Values estimated by a neural network for materials that may not exist.

compound	symmetry	case	theory	remark	result
amorphous Sb14Ge7Se51S28	-	-	an ML model of a learned potential	-	mass density 3.97 g/cm^3
Ni8Ir(4 1 1) slab	I4/mmm, #139	-	ML-r2SCAN meta-GGA	-	surface energy γ 2.43 J m-2
Rb5InSe4	Pmmn, #59	-	ML-r²SCAN+rVV10	-	predicted energy band gap 2.11 eV
CuIn4SnS8	R3m, #160	-	ML-r2SCAN meta-GGA	-	ΔH_f -0.65 eV/atom
BaSbO2Cl	Cmcm	F on O's site, in the growth that favours it most	ML-r²SCAN with HSE06 band edges	further charges may be stable	formation energy with the Fermi level at midgap 1.02 eV
NiPdO2	I4122, #98	-	ML-HSE06, on the structure from r²SCAN+U	-	clamped-ion dielectric permittivity ε(∞) 6.56
amorphous Ga9Mn13As78	-	-	ML-HSE06 hybrid DFT	a learned potential made the glass	predicted E_g excluding tail states 1.94 eV
ZnO/In0.125Al0.1875Ga0.6875N heterojunction (substrate: ZnO(10−10))	-	-	ML-HSE06 with spin–orbit coupling	this method failed a lab check	valence-band edge of ZnO above that of In0.125Al0.1875Ga0.6875N 0.04 eV
Tl2CoCl4	Pnma, #62	-	ML-r²SCAN+U+rVV10	-	effective mass of a hole (m*_h) 4.0 m₀
Au (001) deposited on GaN (11−20)	-	-	ML-r²SCAN+rVV10	this method failed a lab check	interfacial work of separation 1.45 J m-2
FeZrMo(1 1 0) slab	C2/m, #12	-	ML-r2SCAN meta-GGA	-	WF 3.59 eV
Ti7Si3(2 1 1) slab	Im-3m, #229	-	ML-r2SCAN meta-GGA	-	surface energy γ 1.98 J m-2
C	P63/mmc, #194	titanium dissolved at low concentration	ML-r²SCAN+rVV10	-	heat of solution ΔH_sol from the pure element 4.46 eV
LaTi2Pd2(1 0 0) slab	C2/m, #12	-	ML-r2SCAN meta-GGA	-	surface energy γ 1.25 J m-2
amorphous SiO2/HfO2 gate stack with 50% Sr–50% Nb oxide dipole layer	-	-	ML-r2SCAN meta-GGA	a learned potential made the glass; this method failed a lab check; the HfO2 is largely crystalline	gate threshold voltage shift -0.661 V
amorphous Si18Ge11Te71	-	-	ML-HSE06 hybrid DFT	a learned potential made the glass	predicted E_g excluding tail states 1.48 eV
SrSn0.25Ti0.75O3/Ba0.5Ca0.5Sn0.75Ge0.25O3 heterojunction (substrate: SrTiO3(001))	-	-	an ML model of a dielectric-dependent hybrid with spin–orbit coupling	this method failed a lab check	valence-band edge of SrSn0.25Ti0.75O3 above that of Ba0.5Ca0.5Sn0.75Ge0.25O3 0.53 eV
CaPtAgGa2	P4/nmm, #129	-	ML-r2SCAN meta-GGA	-	intraband plasma frequency 5.23 eV
Sn2S3	Pnma, #62	I atom occupying a S lattice site (I_S), in the growth regime where the defect forms most readily	ML-r²SCAN+rVV10 with HSE06 band edges	further charges may be stable	formation energy with the Fermi level at midgap 1.19 eV
MgSe/InAs heterojunction (substrate: Zn0.125Cd0.875Se(001))	-	-	ML-HSE06 with spin–orbit coupling	this method failed a lab check	conduction-band edge of InAs above that of MgSe -1.31 eV
InAs0.5625P0.4375/AlAs heterojunction (substrate: GaSb(001))	-	-	ML-HSE06 with spin–orbit coupling	this method failed a lab check	valence-band edge of InAs0.5625P0.4375 above that of AlAs 0.08 eV
K3Na2SnBi3	Ibca, #73	C atom occupying a Bi lattice site (C_Bi)	ML-DD-RSH-CAM	further charges may be stable	acceptor ionization energy (-1/0) 0.76 eV
YF3(0 0 1) slab	P21/m, #11	-	ML-r²SCAN+rVV10	-	ionization potential (IP) 9.02 eV
GdLaUO6	Pmmn, #59	-	ML-HSE06 hybrid DFT	-	predicted energy band gap 3.39 eV
Y3In5O12	Ia-3d	O vacancy	ML-DD-RSH-CAM	further charges may be stable	(0/+1) donor level above the valence band 3.67 eV
Rb2NaPtO4(1 0 1) slab	Fddd, #70	from the bulk band edges	ML-r²SCAN+U	-	ionization potential (IP) 3.54 eV
Mg2GaPN4	Pmn21, #31	Li atom occupying a Mg lattice site (Li_Mg)	ML-r²SCAN with HSE06 band edges	further charges may be stable	acceptor ionization energy (-1/0) 1.03 eV
Mo3Si (100)/ZnF2 (100) interface	-	-	ML-r²SCAN+rVV10 with HSE06 band edges	this method failed a lab check	Schottky barrier to the conduction band 1.35 eV
PbHfO3/CaHfO3 on SrTiO3(001)	-	-	an ML model of a dielectric-dependent hybrid with spin–orbit coupling	this method failed a lab check	valence-band edge of PbHfO3 above that of CaHfO3 1.15 eV
PtAuCa	P63/mmc	-	ML-r2SCAN meta-GGA	-	ΔH_f -0.78 eV/atom
CaMg5As4	P-3m1	As vacancy	ML-r²SCAN with HSE06 band edges	further charges may be stable	(0/+1) donor level above the valence band 1.52 eV
Al0.3125Ga0.6875Sb/InAs0.9375P0.0625 on Al0.875Ga0.125Sb(110)	-	-	ML-HSE06 with spin–orbit coupling	this method failed a lab check	conduction-band edge of InAs0.9375P0.0625 above that of Al0.3125Ga0.6875Sb -1.18 eV